Machine-learning estimates, not calculations

zinc-blende GaAs (space group F-43m, cubic), O-for-As substitution next to a Ta-for-Ga substitution by ML-HSE → binding energy of the complex (neutral pair from neutral constituents, isolated defects minus complex) 1.19 eV